Output of a DFT surrogate for known or invented materials (not calculations):

ML-HSE06 + SOC run on Al0.1875Ga0.8125P/Al0.75Ga0.25P on GaP(001) (remark: this method failed a lab check) finished: band offset VBM(Al₀.₁₈₇₅Ga₀.₈₁₂₅P) − VBM(Al₀.₇₅Ga₀.₂₅P) = 0.3 eV
ML-HSE06 + SOC run on InₓGa₁₋ₓAs (x = 0.5)/Hg₀.₁₈₇₅Zn₀.₈₁₂₅S₀.₀₆₂₅Te₀.₉₃₇₅ interface (substrate: GaAs(001)) (remark: this method failed a lab check) finished: band offset VBM(In₀.₅Ga₀.₅As) − VBM(Hg₀.₁₈₇₅Zn₀.₈₁₂₅S₀.₀₆₂₅Te₀.₉₃₇₅) = -0.3 eV
ML-HSE06 + SOC run on InₓGa₁₋ₓN (x = 0.25)/MgₓZn₁₋ₓO (x = 0.0625) interface (substrate: GaN(0001)) (remark: this method failed a lab check) finished: band offset VBM(In₀.₂₅Ga₀.₇₅N) − VBM(Mg₀.₀₆₂₅Zn₀.₉₃₇₅O) = 0.2 eV
ML-HSE06 + SOC run on AlAs/Si₁₋ₓGeₓ (x = 0.59375) interface (substrate: Si₀.₂₅Ge₀.₇₅(001)) (remark: this method failed a lab check) finished: band offset VBM(AlAs) − VBM(Si₀.₄₀₆₂₅Ge₀.₅₉₃₇₅) = -0.8 eV
ML-HSE06 + SOC run on ZnO/Al0.25Ga0.75N on GaN(10−10) (remark: this method failed a lab check) finished: band offset VBM(ZnO) − VBM(Al₀.₂₅Ga₀.₇₅N) = 0.2 eV
ML-HSE06 + SOC run on GaSb/InₓAl₁₋ₓAs (x = 0.0625) interface (substrate: Ge(001)) (remark: this method failed a lab check) finished: band offset VBM(GaSb) − VBM(In₀.₀₆₂₅Al₀.₉₃₇₅As) = 1.7 eV
ML-HSE06 + SOC run on AlₓGa₁₋ₓAs (x = 0.0625)/GaAs₁₋ₓPₓ (x = 0.5) interface (substrate: In₀.₁₂₅Al₀.₈₇₅As(001)) (remark: this method failed a lab check) finished: band offset VBM(Al₀.₀₆₂₅Ga₀.₉₃₇₅As) − VBM(GaAs₀.₅P₀.₅) = 0.1 eV
ML-HSE06 + SOC run on Si₀.₈₁₂₅Ge₀.₀₆₂₅Sn₀.₁₂₅/Si₁₋ₓGeₓ (x = 0.6875) interface (substrate: Ge(110)) (remark: this method failed a lab check) finished: band offset VBM(Si₀.₈₁₂₅Ge₀.₀₆₂₅Sn₀.₁₂₅) − VBM(Si₀.₃₁₂₅Ge₀.₆₈₇₅) = -0.2 eV
ML-HSE06 + SOC run on InAs₁₋ₓPₓ (x = 0.875)/InₓGa₁₋ₓAs (x = 0.5) interface (substrate: GaAs(110)) (remark: this method failed a lab check) finished: band offset VBM(InAs₀.₁₂₅P₀.₈₇₅) − VBM(In₀.₅Ga₀.₅As) = -0.3 eV
ML-HSE06 + SOC run on GaAs/InₓAl₁₋ₓP (x = 0.625) interface (substrate: Si₀.₅₆₂₅Ge₀.₄₃₇₅(001)) (remark: this method failed a lab check) finished: band offset VBM(GaAs) − VBM(In₀.₆₂₅Al₀.₃₇₅P) = 0.6 eV
ML-HSE06 + SOC run on InAs₁₋ₓPₓ (x = 0.5625)/Al₀.₆₈₇₅Ga₀.₃₁₂₅As₀.₃₁₂₅Sb₀.₆₈₇₅ interface (substrate: In₀.₂₅Al₀.₇₅As(001)) (remark: this method failed a lab check) finished: band offset VBM(InAs₀.₄₃₇₅P₀.₅₆₂₅) − VBM(Al₀.₆₈₇₅Ga₀.₃₁₂₅As₀.₃₁₂₅Sb₀.₆₈₇₅) = -0.5 eV
ML-HSE06 + SOC run on In0.875Al0.125As/In0.125Al0.1875Ga0.6875As0.125Sb0.875 on Al0.5Ga0.5As0.25Sb0.75(001) (remark: this method failed a lab check) finished: band offset VBM(In₀.₈₇₅Al₀.₁₂₅As) − VBM(In₀.₁₂₅Al₀.₁₈₇₅Ga₀.₆₈₇₅As₀.₁₂₅Sb₀.₈₇₅) = -0.6 eV
ML-HSE06 + SOC run on In₀.₅₆₂₅Ga₀.₄₃₇₅As₀.₀₆₂₅Sb₀.₉₃₇₅/InₓGa₁₋ₓSb (x = 0.0625) interface (substrate: Al₀.₈₁₂₅Ga₀.₁₈₇₅Sb(001)) (remark: this method failed a lab check) finished: band offset VBM(In₀.₅₆₂₅Ga₀.₄₃₇₅As₀.₀₆₂₅Sb₀.₉₃₇₅) − VBM(In₀.₀₆₂₅Ga₀.₉₃₇₅Sb) = 0.1 eV
ML-HSE06 + SOC run on MgS₁₋ₓTeₓ (x = 0.625)/In₀.₈₁₂₅Al₀.₁₈₇₅As₀.₈₇₅P₀.₁₂₅ interface (substrate: GaSb(001)) (remark: this method failed a lab check) finished: band offset VBM(MgS₀.₃₇₅Te₀.₆₂₅) − VBM(In₀.₈₁₂₅Al₀.₁₈₇₅As₀.₈₇₅P₀.₁₂₅) = -0.8 eV
ML-HSE06 + SOC run on GaAs/AlₓIn₁₋ₓAs (x = 0.1875) interface (substrate: AlP₀.₈₁₂₅Sb₀.₁₈₇₅(001)) (remark: this method failed a lab check) finished: band offset VBM(GaAs) − VBM(Al₀.₁₈₇₅In₀.₈₁₂₅As) = -0.2 eV
ML-HSE06 + SOC run on Hg0.5Cd0.5Se/Hg0.1875Zn0.5625Cd0.125Mg0.125Se on InP(001) (remark: this method failed a lab check) finished: band offset VBM(Hg₀.₅Cd₀.₅Se) − VBM(Hg₀.₁₈₇₅Zn₀.₅₆₂₅Cd₀.₁₂₅Mg₀.₁₂₅Se) = 0.3 eV
ML-HSE06 + SOC run on In₀.₂₅Ga₀.₇₅As₀.₃₁₂₅Sb₀.₆₈₇₅/In₀.₆₂₅Al₀.₃₇₅As₀.₈₁₂₅P₀.₁₈₇₅ interface (substrate: InP(001)) (remark: this method failed a lab check) finished: band offset VBM(In₀.₂₅Ga₀.₇₅As₀.₃₁₂₅Sb₀.₆₈₇₅) − VBM(In₀.₆₂₅Al₀.₃₇₅As₀.₈₁₂₅P₀.₁₈₇₅) = 0.9 eV
ML-HSE06 + SOC run on In₀.₄₃₇₅Al₀.₃₇₅Ga₀.₁₈₇₅As₀.₃₇₅Sb₀.₆₂₅/AlₓGa₁₋ₓSb (x = 0.875) interface (substrate: AlAs₀.₁₈₇₅Sb₀.₈₁₂₅(001)) (remark: this method failed a lab check) finished: band offset VBM(In₀.₄₃₇₅Al₀.₃₇₅Ga₀.₁₈₇₅As₀.₃₇₅Sb₀.₆₂₅) − VBM(Al₀.₈₇₅Ga₀.₁₂₅Sb) = 0.0 eV
ML-HSE06 + SOC run on ZnₓMg₁₋ₓSe (x = 0.8125)/Al₀.₅₆₂₅Ga₀.₄₃₇₅As₀.₅Sb₀.₅ interface (substrate: Al₀.₁₈₇₅Ga₀.₈₁₂₅As(001)) (remark: this method failed a lab check) finished: band offset VBM(Zn₀.₈₁₂₅Mg₀.₁₈₇₅Se) − VBM(Al₀.₅₆₂₅Ga₀.₄₃₇₅As₀.₅Sb₀.₅) = -1.5 eV
ML-HSE06 + SOC run on InAs₁₋ₓPₓ (x = 0.5625)/In₀.₃₁₂₅Al₀.₆₈₇₅As₀.₈₇₅Sb₀.₁₂₅ interface (substrate: InP(001)) (remark: this method failed a lab check) finished: band offset VBM(InAs₀.₄₃₇₅P₀.₅₆₂₅) − VBM(In₀.₃₁₂₅Al₀.₆₈₇₅As₀.₈₇₅Sb₀.₁₂₅) = 0.0 eV
ML-HSE06 + SOC run on In₀.₁₈₇₅Ga₀.₈₁₂₅As₀.₁₈₇₅Sb₀.₈₁₂₅/InAs₁₋ₓPₓ (x = 0.875) interface (substrate: InP(110)) (remark: this method failed a lab check) finished: band offset VBM(In₀.₁₈₇₅Ga₀.₈₁₂₅As₀.₁₈₇₅Sb₀.₈₁₂₅) − VBM(InAs₀.₁₂₅P₀.₈₇₅) = 1.2 eV
ML-HSE06 + SOC run on InP/In₀.₈₇₅Al₀.₁₂₅As₀.₅P₀.₅ interface (substrate: InP(110)) (remark: this method failed a lab check) finished: band offset VBM(InP) − VBM(In₀.₈₇₅Al₀.₁₂₅As₀.₅P₀.₅) = -0.2 eV
ML-HSE06 + SOC run on InₓAl₁₋ₓAs (x = 0.75)/In₀.₉₃₇₅Al₀.₀₆₂₅As₀.₇₅Sb₀.₂₅ interface (substrate: GaAs(001)) (remark: this method failed a lab check) finished: band offset VBM(In₀.₇₅Al₀.₂₅As) − VBM(In₀.₉₃₇₅Al₀.₀₆₂₅As₀.₇₅Sb₀.₂₅) = -0.5 eV
ML-HSE06 + SOC run on GaAs₁₋ₓSbₓ (x = 0.9375)/In₀.₁₈₇₅Al₀.₈₁₂₅As₀.₆₈₇₅Sb₀.₃₁₂₅ interface (substrate: InP(110)) (remark: this method failed a lab check) finished: band offset VBM(GaAs₀.₀₆₂₅Sb₀.₉₃₇₅) − VBM(In₀.₁₈₇₅Al₀.₈₁₂₅As₀.₆₈₇₅Sb₀.₃₁₂₅) = 0.9 eV
ML-HSE06 + SOC run on AlₓGa₁₋ₓN (x = 0.875)/InₓAl₁₋ₓN (x = 0.375) interface (substrate: GaN(0001)) (remark: this method failed a lab check) finished: band offset VBM(Al₀.₈₇₅Ga₀.₁₂₅N) − VBM(In₀.₃₇₅Al₀.₆₂₅N) = -0.6 eV
ML-HSE06 + SOC run on InAs/Al₀.₆₂₅Ga₀.₃₇₅P₀.₃₁₂₅Sb₀.₆₈₇₅ interface (substrate: ZnTe(001)) (remark: this method failed a lab check) finished: band offset VBM(InAs) − VBM(Al₀.₆₂₅Ga₀.₃₇₅P₀.₃₁₂₅Sb₀.₆₈₇₅) = -0.2 eV
ML-HSE06 + SOC run on Hg₀.₄₃₇₅Cd₀.₅₆₂₅S₀.₆₈₇₅Se₀.₃₁₂₅/Zn₀.₃₇₅Cd₀.₆₂₅Se₀.₆₂₅Te₀.₃₇₅ interface (substrate: GaP₀.₀₆₂₅Sb₀.₉₃₇₅(001)) (remark: this method failed a lab check) finished: band offset VBM(Hg₀.₄₃₇₅Cd₀.₅₆₂₅S₀.₆₈₇₅Se₀.₃₁₂₅) − VBM(Zn₀.₃₇₅Cd₀.₆₂₅Se₀.₆₂₅Te₀.₃₇₅) = -0.4 eV
ML-HSE06 + SOC run on InₓGa₁₋ₓAs (x = 0.6875)/In₀.₁₈₇₅Al₀.₈₁₂₅As₀.₅₆₂₅Sb₀.₄₃₇₅ interface (substrate: GaP₀.₅₆₂₅Sb₀.₄₃₇₅(001)) (remark: this method failed a lab check) finished: band offset VBM(In₀.₆₈₇₅Ga₀.₃₁₂₅As) − VBM(In₀.₁₈₇₅Al₀.₈₁₂₅As₀.₅₆₂₅Sb₀.₄₃₇₅) = -0.1 eV
ML-HSE06 + SOC run on GaAs0.6875Sb0.3125/AlAs on InAs(001) (remark: this method failed a lab check) finished: band offset VBM(GaAs₀.₆₈₇₅Sb₀.₃₁₂₅) − VBM(AlAs) = 0.7 eV
ML-HSE06 + SOC run on Si₁₋ₓGeₓ (x = 0.25)/Si₁₋ₓGeₓ (x = 0.28125) interface (substrate: Si(110)) (remark: this method failed a lab check) finished: band offset VBM(Si₀.₇₅Ge₀.₂₅) − VBM(Si₀.₇₁₈₇₅Ge₀.₂₈₁₂₅) = 0.0 eV
ML-HSE06 + SOC run on GaAs₁₋ₓPₓ (x = 0.125)/InₓGa₁₋ₓAs (x = 0.0625) interface (substrate: GaAs(001)) (remark: this method failed a lab check) finished: band offset VBM(GaAs₀.₈₇₅P₀.₁₂₅) − VBM(In₀.₀₆₂₅Ga₀.₉₃₇₅As) = -0.1 eV
ML-HSE06 + SOC run on ZnSe/InₓGa₁₋ₓP (x = 0.5625) interface (substrate: In₀.₇₅Al₀.₂₅As(001)) (remark: this method failed a lab check) finished: band offset VBM(ZnSe) − VBM(In₀.₅₆₂₅Ga₀.₄₃₇₅P) = -0.4 eV